Predictions of a model fitted to DFT for known or invented materials (not first-principles results):

With ML-DFT-r2SCAN, we obtain for a (0001)-oriented rhombohedral Sc8As4S3 surface [#166] a workfunction of 4.12 eV.
Calculations on tetragonal Ga2IrRh [#123] with ML-DFT-r2SCAN yield a plasma energy ħω_p of 5.02 eV.
With ML-DFT-r2SCAN, we obtain for tetragonal Rh2YP2 [#129] a bulk modulus B_0 of 174 GPa.
Calculations on a hexagonal AlN(10-10)/cubic Ge(110) heterostructure with ML-r2SCAN+rVV10 with HSE06 band edges yield a band offset VBM(AlN) − VBM(Ge) of -3.01 eV.
With ML-r2SCAN+rVV10, we obtain for W(110) on In2O3(0001) (corundum structure) (remark: this method failed a lab check) a W_sep of 2.02 J/m².
Calculations on tetragonal Au5PbRu3Pd3Cr3 [#115] with ML-DFT-PBEsol yield an enthalpy of formation of 0.09 eV/atom.
Calculations on Cu vacancy in Cu2CdSnS4 [I-42m] (in the growth that favours it most) with ML-r2SCAN with HSE06 band edges (remark: further charges may be stable) yield a formation energy ΔE_f with the Fermi level at the center of the bandgap of 0.52 eV.
With ML-r2SCAN with HSE06 band edges, we obtain for a W-on-Ta substitution in orthorhombic Ta2Bi2SrO9 [#36] (in the growth environment that most promotes this defect) (remark: further charges may be stable) a formation energy ΔE_f with the Fermi level at the center of the bandgap of -0.15 eV.
With ML-r2SCAN+rVV10, we obtain for 59HfO2–23TiO2–18SiO2 glass (mol%) (remark: a learned potential made the glass) a mass density ρ_m of 6.93 g/cm3.
With ML-DFT-r2SCAN, we obtain for monoclinic Ag2YLaTe3S [#8] (remark: without LO-TO splitting) a maximum zone-center phonon frequency (no LO-TO splitting) of 260 cm^-1.
Calculations on La2Rh6Si [Fm-3m] with ML-DFT-r2SCAN yield a plasma energy ħω_p of 4.38 eV.
With ML-HSE06 with spin-orbit coupling, we obtain for KSbO2 [C2/c] an estimated band gap of 2.98 eV.
Calculations on a cubic SrSe(100)/tetragonal CuInSe2(110) heterostructure with ML-r2SCAN+rVV10 with HSE06 band edges yield a band offset VBM(SrSe) − VBM(CuInSe2) of -0.72 eV.
With ML-DFT-r2SCAN, we obtain for tetragonal TiLi4S4 [#121] an average linear thermal expansion coefficient at 300 K of 19.1 ppm/K.
Calculations on BaSrRh4O8 [Pnma] with ML-DFT-r2SCAN yield a hole effective mass of 6.6 m0.
With ML-DFT-r2SCAN, we obtain for a (001)-oriented tetragonal CdTa2Ti3 surface [#123] a F adsorption energy (r2SCAN) of -2.50 eV.
With ML-r2SCAN with HSE06 band edges, we obtain for a S-on-N substitution in monoclinic BaN6 [#11] (remark: further charges may be stable) an acceptor ionization energy (0/-) of 2.89 eV.
Calculations on the NaTaO3/SrSnO3 heterojunction on PbZr0.5Sn0.5O3(001) with an ML model of a dielectric-dependent hybrid + spin-orbit coupling (remark: this method failed a lab check) yield a band offset CBM(SrSnO3) − CBM(NaTaO3) of -0.37 eV.
Calculations on P63/mmc V2GaC(0001) on R-3 MgPdF6(01-12) with ML-r2SCAN+rVV10 with HSE06 band edges (remark: this method failed a lab check) yield a Φ_Bn of 1.01 eV.
Calculations on the interface between Fe(110) and wurtzite-structured BeO(11−20) with ML-r2SCAN+rVV10 (remark: this method failed a lab check) yield a W_sep of 1.10 J/m².
With ML-PBEsol+U, we obtain for tetragonal Sc4LaLiO6 [#125] (remark: without LO-TO splitting) a maximum zone-center phonon frequency (no LO-TO splitting) of 596 cm^-1.
With ML-DFT-HSE06, we obtain for triclinic Cu4P3Te4 [#2] an ε_inf of 10.8.
With ML-DFT-r2SCAN, we obtain for V3Sn on AlP(110) an interfacial energy per unit area (γ_int) of 0.74 J/m².
With ML-r2SCAN+U, we obtain for Sr4FeSbO8 [Cmmm] an average electron effective mass of 9.9 m0.